Machine-learning estimates, not calculations

estimated r²SCAN+rVV10 predicts that a film of Rh (001) on CaF2 (110) (remark: this method failed a lab check: a work of adhesion's change between two substrates) has a W_sep of 0.72 J/m².
estimated r²SCAN+rVV10 predicts that I4/mmm TiH2 (112) grown on P6_3/mcm Hf5Ge3 (10-10) has a W_sep of 3.57 J/m².
estimated r²SCAN+rVV10 gives Pnma Ni2Ge (101) grown on P6_3/mmc Cd (0001) a W_sep of 1.8 J/m².
estimated r²SCAN+rVV10 predicts that Fm-3m SrCl2 (110) grown on I-42d ZnSnAs2 (110) has a W_sep of 0.34 J/m².
estimated r²SCAN+rVV10 predicts that Pnnm InS (101) grown on Fm-3m Li2Te (111) has a W_sep of 0.55 J/m².
estimated r²SCAN+rVV10 predicts that Fm-3m Ir (100) grown on P6/mmm YB2 (10-11) has a W_sep of 4.45 J/m².
estimated r²SCAN+rVV10 predicts that F-43m HoAuSn (110) grown on F-43m BP (110) has a W_sep of 2.02 J/m².
estimated r²SCAN+rVV10 predicts that Pm-3m TiIr3 (100) grown on Cmcm BaCu4S3 (010) (remark: this method failed a lab check: work of separation) has a W_sep of 2.25 J/m².
estimated r²SCAN+rVV10 gives P3121 AlPO4(0001) on R-3 ZnTiO3(0001) a W_sep of 1.99 J/m².
estimated r²SCAN+rVV10 gives P6_3/mmc Be (10-11) grown on I4_1md TaP (103) a W_sep of 2.58 J/m².
estimated r²SCAN+rVV10 gives Pm-3m Ba3SnO (111) grown on Fm-3m Co2FeAl (111) a W_sep of 2.54 J/m².
estimated r²SCAN+rVV10 predicts that P4/mmm CoPt (001) grown on Fm-3m AcH2 (110) has a W_sep of 1.87 J/m².
estimated r²SCAN+rVV10 predicts that P-3m1 MgI2 (0001) grown on Fm-3m PbF2 (111) has a W_sep of 0.29 J/m².
estimated r²SCAN+rVV10 predicts that CoAl(110) on Al2SiO5(101) (andalusite structure) (remark: this method failed a lab check: a work of adhesion's change between two substrates) has a W_sep of 0.96 J/m².
estimated r²SCAN+rVV10 gives Pm-3m MgAg(100) on P4/mmm TiAlN2(001) [rock salt (100)] a W_sep of 1.5 J/m².
estimated r²SCAN+rVV10 predicts that Cmcm ZrSi (001) grown on P-3m1 Ta2C (01-11) has a W_sep of 3.21 J/m².
estimated r²SCAN+rVV10 predicts that Pmmn TaNi3 (010) grown on P4/nmm BiOCl (001) (remark: this method failed a lab check: work of separation) has a W_sep of 1.04 J/m².
estimated r²SCAN+rVV10 gives I4/m Ti5Se4 (110) grown on Cmcm VB (010) a W_sep of 2.44 J/m².
estimated r²SCAN+rVV10 gives P-3m1 Pr2O2Se (01-11) grown on Cmcm AgCuS (010) a W_sep of 0.74 J/m².
estimated r²SCAN+rVV10 gives P4/mmm MnPd (110) grown on I4_1/amd HfSiO4 (101) (remark: this method failed a lab check: work of separation) a W_sep of 1.29 J/m².
estimated r²SCAN+rVV10 predicts that C2/m Ti8Se3 (20-1) grown on Pbcn Mo2C (010) has a W_sep of 5.18 J/m².
estimated r²SCAN+rVV10 gives Pnma Co2Si (001) grown on I4_1/a ZrGeO4 (001) (remark: this method failed a lab check: work of separation) a W_sep of 1.14 J/m².
estimated r²SCAN+rVV10 gives P6_3/mmc Mg (0001) grown on Immm Sr2PdO3 (001) (remark: this method failed a lab check: work of separation) a W_sep of 0.97 J/m².
estimated r²SCAN+rVV10 gives Ir(001) on Zr-ended CaZrO3(010) (orthorhombic perovskite structure) (remark: this method failed a lab check: a work of adhesion's change between two substrates) a W_sep of 1.84 J/m².
estimated r²SCAN+rVV10 gives Pm-3m Ni3Si (100) grown on I4_1/a SrZnF4 (001) (remark: this method failed a lab check: work of separation) a W_sep of 0.82 J/m².
estimated r²SCAN+rVV10 predicts that Fm-3m Cu (111) grown on Fm-3m Xe (100) (remark: this method failed a lab check: work of separation) has a W_sep of 0.25 J/m².
estimated r²SCAN+rVV10 gives Pm-3m YbPd (111) grown on P4/mbm Ta3B2 (100) a W_sep of 3.42 J/m².
estimated r²SCAN+rVV10 gives Im-3m Nb (110) grown on Fm-3m Ni (111) a W_sep of 4.81 J/m².
estimated r²SCAN+rVV10 gives Fm-3m PbTe (100) grown on Pa-3 MgSe2 (100) a W_sep of 0.66 J/m².
estimated r²SCAN+rVV10 gives Fm-3m HfN (100) grown on Fd-3m YIr2 (111) a W_sep of 2.75 J/m².
estimated r²SCAN+rVV10 gives Fm-3m Au(100) on Pm-3m Ti3AlC(100) a W_sep of 3.86 J/m².
estimated r²SCAN+rVV10 gives P6_3mc AlN (10-10) grown on Pmc2_1 ScAlN2 (100) [wurtzite (11-20)] a W_sep of 2.08 J/m².